compound; space group; method; bulk modulus K [GPa]
monoclinic MgPd₃P₂; C2/m; ML-r2SCAN meta-GGA; 132